| compound | space group | functional | hole effective mass mp* [m0] |
|---|---|---|---|
| LaBrSe | P6̄m2, hexagonal | ML-r2SCAN meta-GGA | 1.0 |
| C₁₀Sr₈Cl₂N₂I₂Sn | C2/c, monoclinic | ML-r2SCAN+rVV10 | 2.3 |
| C₉H₆N₂OS₂ | P1̄, triclinic | ML-r2SCAN+rVV10 | 5 |
| K3OAt | P63/mmc | ML-r2SCAN+rVV10 | 5 |
| BiInTeO₆ | P3̄1c, trigonal | ML-r2SCAN meta-GGA | 0.7 |
| NaAu(SO₄)₂ | Im3̄m, cubic | ML-r2SCAN meta-GGA | 3 |
| PtGeSe₄ | C2/m, monoclinic | ML-r2SCAN+rVV10 | 0.6 |
| Ga₄N₂S₃ | Pnnm, orthorhombic | ML-r2SCAN meta-GGA | 1.1 |
| ordered SnIr₂Se₀.₅S₃.₅ | P4̄, tetragonal | ML-r2SCAN meta-GGA | 0.9 |
| Mg₂BeTeSe₂ | P3m1, trigonal | ML-r2SCAN+rVV10 | 0.7 |
| Y₃O₃(BO₃) | Cmc2₁, orthorhombic | ML-r2SCAN meta-GGA | 2.1 |
| La8YPa3Si2O25 | P212121 | ML-r2SCAN meta-GGA | 7 |